Estimated by a model fitted to DFT

niobium arsenide (101) covered by ytterbium disilicide (10-11) by estimated r2SCAN+rVV10 → interfacial work of separation 2.22 J m⁻²
RbTbS2(0001) covered by titanium monosilicide (210) by estimated r2SCAN+rVV10 (remark: this method failed a lab check: work of separation) → interfacial work of separation 0.29 J m⁻²
I4/m Hf5Te4(110) on Fm-3m TaN(100) by estimated r2SCAN+rVV10 → interfacial work of separation 1.39 J m⁻²
I4/mmm In(001) on Pnma Pd3B(110) by estimated r2SCAN+rVV10 → interfacial work of separation 2.81 J m⁻²
cesium oxide (0001) covered by lead(II) oxide (100) by estimated r2SCAN+rVV10 → interfacial work of separation 0.3 J m⁻²
MgCu2(111) covered by Ti3O(0001) by estimated r2SCAN+rVV10 → interfacial work of separation 4.27 J m⁻²
P-3m1 Ta2C(0001) on R-3c LaAlO3(10-14) by estimated r2SCAN+rVV10 (remark: this method failed a lab check: work of separation) → interfacial work of separation 1.97 J m⁻²
Si3Ge(112) [diamond structure (110)] covered by NbRu(101) by estimated r2SCAN+rVV10 (remark: this method failed a lab check: work of separation) → interfacial work of separation 3.89 J m⁻²
CaGeN2(001) covered by VTc(100) by estimated r2SCAN+rVV10 (remark: this method failed a lab check: work of separation) → interfacial work of separation 3.07 J m⁻²
cubic cesium lead bromide (100) covered by Cu2HgSiTe4(001) by estimated r2SCAN+rVV10 → interfacial work of separation 0.41 J m⁻²
interface between iridium(001) and magnesium fluoride (100) (rutile structure) by estimated r2SCAN+rVV10 (remark: this method failed a lab check: a work of adhesion's change between two substrates) → interfacial work of separation 0.53 J m⁻²
Cmmm Ta5B6(010) on C2/m Nb2Se(100) by estimated r2SCAN+rVV10 → interfacial work of separation 3.59 J m⁻²
Pm-3m BaMoO3(100) on Pm-3m LaZn(110) by estimated r2SCAN+rVV10 → interfacial work of separation 2.98 J m⁻²
interface between cerium(001) and SrO-terminated strontium titanate (001) (cubic perovskite structure) by estimated r2SCAN+rVV10 (remark: this method failed a lab check: a work of adhesion's change between two substrates) → interfacial work of separation 1.33 J m⁻²
potassium telluride (110) covered by ditungsten carbide (010) by estimated r2SCAN+rVV10 (remark: this method failed a lab check: work of separation) → interfacial work of separation 1.31 J m⁻²
interface between iron(110) and Sc-terminated scandium diboride (11−21) (aluminium diboride structure) by estimated r2SCAN+rVV10 (remark: this method has passed no lab check, and failed one on pairs that react) → interfacial work of separation 3.39 J m⁻²
Ti5Te4(100) covered by nickel arsenide (10-10) by estimated r2SCAN+rVV10 → interfacial work of separation 1.16 J m⁻²
Fm-3m Co2FeAl(110) on Pmc21 ScAlN2(110) [wurtzite (10-10)] by estimated r2SCAN+rVV10 (remark: this method failed a lab check: work of separation) → interfacial work of separation 1.95 J m⁻²
boron subphosphide (10-11) covered by NiMnSb(110) by estimated r2SCAN+rVV10 (remark: this method failed a lab check: work of separation) → interfacial work of separation 2.81 J m⁻²
magnesium fluoride (100) covered by aluminum tetraoxycarbide (110) by estimated r2SCAN+rVV10 → interfacial work of separation 0.99 J m⁻²
barium hexafluorogermanate (01-12) covered by magnesium antimonate (001) by estimated r2SCAN+rVV10 → interfacial work of separation 1.06 J m⁻²
P6/mmm MgB2(10-11) on Ia-3 Ho2O3(110) by estimated r2SCAN+rVV10 (remark: this method failed a lab check: work of separation) → interfacial work of separation 1.59 J m⁻²
TbZn(110) covered by B13C2(01-12) by estimated r2SCAN+rVV10 → interfacial work of separation 3.5 J m⁻²
ruthenium diboride (001) covered by Hf3Te2(001) by estimated r2SCAN+rVV10 → interfacial work of separation 1.32 J m⁻²